# Approximate values from a learned model for known or invented materials

Task: estimate the ML-r²SCAN+rVV10 result for TiN(001) on HfO2(−111) (baddeleyite structure) (remark: this method failed a lab check).
Answer: work of separation 1.26 J/m²

Task: estimate the ML-DFT-r2SCAN result for Ta5O3 (I4/mcm).
Answer: resistivity at 300 K 58 μΩ cm

Task: estimate the ML-HSE06 with spin-orbit coupling result for TaInFe3O6 (Cm).
Answer: predicted band gap 1.63 eV

Task: estimate the ML-DFT-r2SCAN result for Cs3Ga2(AsO4)3 (Cm).
Answer: electronic permittivity by r2SCAN 2.77

Q: What does ML-DFT-r2SCAN give for amorphous Ga39Hf18N43 (2.552 g/cc) (remark: a learned potential made the glass)?
A: The static dielectric constant is 14.8.

Q: What does ML-r²SCAN+rVV10 give for 1L ZrNCl/Bi(01-12)?
A: The unrelaxed work of separation is 0.25 J/m².

Task: estimate the ML-r²SCAN+rVV10 with HSE06 band edges result for monolayer MoSe2 on RhTe2 (remark: this method failed a lab check).
Answer: electron barrier 0.99 eV

Task: estimate the ML model of a dielectric-dependent hybrid + spin-orbit coupling result for the interface of Ca0.5Pb0.5Zr0.25Hf0.75O3 with BaxPb1−xSnO3 (x = 0.5) on La0.5Bi0.5Sc0.5Lu0.5O3(001) (remark: this method failed a lab check).
Answer: electron barrier from the first layer into the second -2.39 eV

Q: What does ML-DFT-r2SCAN give for sodium hexanitrorhodate(III) (Pm)?
A: The hole mass is 6.0 m_e.

Task: estimate the ML-r²SCAN+rVV10 result for Pd(111)/KErS2(0001) (remark: this method failed a lab check).
Answer: work of separation 0.52 J/m²

Q: What does ML-r²SCAN+rVV10 give for the Ti2N(101)/Pt(111) interface (remark: this method failed a lab check)?
A: The work of separation is 4.48 J/m².

Q: What does ML-DFT-r2SCAN give for BaPtIn6(100) surface (P4/mmm)?
A: The work function is 3.96 eV.

Q: What does ML-DFT-r2SCAN give for barium molybdate (I41/a)?
A: The mean linear thermal expansion at 300 K is 11.8 ppm/K.

Q: What does ML-DFT-r2SCAN give for Li2Pd3Zn (Fmmm)?
A: The formation energy is -0.46 eV/atom.

Task: estimate the ML-DFT-r2SCAN result for hafnium pyroarsenate (Cm).
Answer: hole mass 5.0 m_e

Q: What does ML-r²SCAN+rVV10 with HSE06 band edges give for the point defect N(Se) in RbBSe3 (P21/c) (remark: further charges may be stable)?
A: The transition level above valence band (0/-1) is 0.89 eV.

Task: estimate the ML-DFT-r2SCAN result for ReScGa2 (Pmmn).
Answer: formation energy -0.38 eV/atom

Task: estimate the ML-r²SCAN+rVV10 result for Ba2AuAs (Fm-3m) (temperature: 300).
Answer: mean lattice thermal conductivity with one isotope of each element at 300 K by the Boltzmann equation in r2SCAN 1.09 W/(m K)

Task: estimate the ML-r²SCAN+rVV10 result for amorphous SiCaOxNy (Si:Ca = 93:7, O:N = 20:80) (remark: a learned potential made the glass).
Answer: Young's modulus 206 GPa

Task: estimate the ML-DFT-r2SCAN result for amorphous As33Ge11S49Se7 (remark: a learned potential made the glass).
Answer: static dielectric constant 8.4

Q: What does ML-r²SCAN with HSE06 band edges give for Ti2Pd on an InGaP2(110) substrate (remark: this method failed a lab check)?
A: The electron barrier is 0.75 eV.

Task: estimate the ML-DFT-r2SCAN result for SrNi2Sb2(110) surface (I4/mmm).
Answer: work function 3.71 eV

Task: estimate the ML-DFT-r2SCAN result for NRh2Al (P63/mmc).
Answer: plasma frequency 4.72 eV

Task: estimate the ML-r²SCAN+rVV10 result for InPbSbTe3 (Imm2).
Answer: formation energy -0.30 eV/atom

Q: What does ML-r²SCAN+rVV10, without spin-orbit coupling, over all directions give for Fr2GeSe3 (C2/m)?
A: The electron effective mass is 1.13 m_e.

Task: estimate the ML-r²SCAN with HSE06 band edges result for the point defect N(Te) in zinc blende ZnTe (remark: further charges may be stable).
Answer: transition level above valence band (0/-1) 0.07 eV

Task: estimate the ML-DFT-r2SCAN result for TaPtGa2 (P4/mmm).
Answer: plasma frequency 5.39 eV

Q: What does ML-r²SCAN+rVV10 give for amorphous Nb21Sb30Se40Te9 (remark: a learned potential made the glass)?
A: The density is 5.55 g/cm³.

Q: What does ML-DFT-HSE06 give for the point defect Al(Mg) in MgCuP (Pnma) (remark: further charges may be stable)?
A: The transition level above valence band (+1/0) is 0.45 eV.

Task: estimate the ML-r²SCAN+rVV10 result for amorphous La41Ti39Al20 oxide (remark: a learned potential made the glass).
Answer: density 4.93 g/cm³

Q: What does ML-DFT-r2SCAN give for a dilute Ir impurity in body-centered tetragonal indium?
A: The heat of solution from its element is 0.75 eV.

Q: What does ML-r²SCAN+rVV10 give for amorphous Pb72Y28 oxide (remark: a learned potential made the glass)?
A: The density is 7.37 g/cm³.